Estimated by a model fitted to DFT

ML-estimated r²SCAN+rVV10 predicts that Pm-3m TmAu(100) on Fm-3m NbC(100) has a work of separation per unit area of 2.72 J m-2.

ML-estimated r²SCAN+rVV10 predicts that P6/mmm YSi2(10-11) on Pm-3m ZrRu(110) has a work of separation per unit area of 3.11 J m-2.

ML-estimated r²SCAN+rVV10 predicts that the hexagonal YCu<sub>5</sub> (10-10)/cubic Mo<sub>3</sub>Si (100) interface has a work of separation per unit area of 3.51 J m-2.

ML-estimated r²SCAN+rVV10 predicts that the trigonal Sb<sub>2</sub>Te (0001)/hexagonal Li<sub>3</sub>P (10-10) interface (remark: this method failed a lab check: work of separation) has a work of separation per unit area of 0.39 J m-2.

ML-estimated r²SCAN+rVV10 gives the tetragonal TlInSe<sub>2</sub> (110)/rhombohedral AgScO<sub>2</sub> (01-12) interface a work of separation per unit area of 0.75 J m-2.

ML-estimated r²SCAN+rVV10 predicts that P-6m2 WC(11-20) on Pm-3m SrTl(111) has a work of separation per unit area of 2.52 J m-2.

ML-estimated r²SCAN+rVV10 predicts that I4/m Nb5Se4(100) on Pm-3m MgAu(100) has a work of separation per unit area of 0.74 J m-2.

ML-estimated r²SCAN+rVV10 gives the tetragonal AgAlTe<sub>2</sub> (101)/cubic TbNiSb (110) interface a work of separation per unit area of 1.09 J m-2.

ML-estimated r²SCAN+rVV10 gives P63/mmc Al5C3N(0001) on Pnma LaScO3(001) a work of separation per unit area of 1.31 J m-2.

ML-estimated r²SCAN+rVV10 gives Fm-3m Pb(100) on F-43m BP(110) (remark: this method failed a lab check: work of separation) a work of separation per unit area of 0.97 J m-2.

ML-estimated r²SCAN+rVV10 predicts that P42/mnm CoGa3(111) on P6/mmm NbB2(10-11) has a work of separation per unit area of 2.16 J m-2.

ML-estimated r²SCAN+rVV10 predicts that the cubic BaMoO<sub>3</sub> (110)/cubic Cr (100) interface has a work of separation per unit area of 1.78 J m-2.

ML-estimated r²SCAN+rVV10 gives I-42d CdGeAs2(101) on P-4m2 InGaAs2(100) [zincblende (110)] a work of separation per unit area of 0.73 J m-2.

ML-estimated r²SCAN+rVV10 predicts that Fm-3m Cu(110) on P4/mmm TlAlF4(001) (remark: this method failed a lab check: work of separation) has a work of separation per unit area of 0.44 J m-2.

ML-estimated r²SCAN+rVV10 predicts that the orthorhombic NiFe<sub>2</sub>O<sub>4</sub> (100) [spinel (110)]/cubic SrF<sub>2</sub> (110) interface has a work of separation per unit area of 1 J m-2.

ML-estimated r²SCAN+rVV10 predicts that the trigonal Ta<sub>2</sub>N (0001)/hexagonal Nb<sub>4</sub>AlC<sub>3</sub> (0001) interface has a work of separation per unit area of 5.74 J m-2.

ML-estimated r²SCAN+rVV10 predicts that Pnma Ni3B(010) on Pm-3m ScAl3(111) has a work of separation per unit area of 4.6 J m-2.

ML-estimated r²SCAN+rVV10 gives the hexagonal Er (0001)/orthorhombic W<sub>2</sub>C (101) interface a work of separation per unit area of 4.3 J m-2.

ML-estimated r²SCAN+rVV10 gives the cubic Pd (100)/tetragonal MoO<sub>2</sub> (001) interface a work of separation per unit area of 2.13 J m-2.

ML-estimated r²SCAN+rVV10 predicts that F-43m CuCl(110) on Fm-3m BaF2(110) has a work of separation per unit area of 0.2 J m-2.

ML-estimated r²SCAN+rVV10 predicts that the cubic CaSe (100)/orthorhombic Sr<sub>3</sub>P<sub>4</sub> (100) interface has a work of separation per unit area of 0.47 J m-2.

ML-estimated r²SCAN+rVV10 predicts that the Cd (0001)/HfC (110) interface (remark: this method has passed no lab check, and failed one on pairs that react) has an interface separation energy of 2.51 J m-2.

ML-estimated r²SCAN+rVV10 predicts that Im-3m K(110) on Cmcm Pd3S(001) has a work of separation per unit area of 1.54 J m-2.

ML-estimated r²SCAN+rVV10 predicts that Pnma Ni2Si(101) on Fm-3m Al(111) has a work of separation per unit area of 3.23 J m-2.

ML-estimated r²SCAN+rVV10 predicts that the monoclinic TaON (100)/cubic BAs (110) interface has a work of separation per unit area of 1.85 J m-2.

ML-estimated r²SCAN+rVV10 gives the tetragonal Ti<sub>4</sub>O<sub>5</sub> (100)/trigonal CaMg<sub>2</sub>As<sub>2</sub> (10-11) interface (remark: this method failed a lab check: work of separation) a work of separation per unit area of 1.12 J m-2.

ML-estimated r²SCAN+rVV10 gives the tetragonal Pa (110)/tetragonal OsAl<sub>2</sub> (001) interface (remark: this method failed a lab check: work of separation) a work of separation per unit area of 3.21 J m-2.

ML-estimated r²SCAN+rVV10 predicts that the cubic Co (100)/cubic Co<sub>2</sub>MnAl (111) interface has a work of separation per unit area of 4.98 J m-2.

ML-estimated r²SCAN+rVV10 gives the Zn (0001)/B-terminated TaB<sub>2</sub> (0001) interface (remark: this method has passed no lab check, and failed one on pairs that react) an interface separation energy of 1.61 J m-2.

ML-estimated r²SCAN+rVV10 predicts that the hexagonal Tm (10-10)/hexagonal Sr (0001) interface has a work of separation per unit area of 1.39 J m-2.

ML-estimated r²SCAN+rVV10 predicts that the cubic YPd<sub>3</sub> (100)/orthorhombic BiInO<sub>3</sub> (110) interface (remark: this method failed a lab check: work of separation) has a work of separation per unit area of 1.72 J m-2.

ML-estimated r²SCAN+rVV10 predicts that the orthorhombic Co<sub>2</sub>Si (101)/cubic Cu (110) interface has a work of separation per unit area of 3.72 J m-2.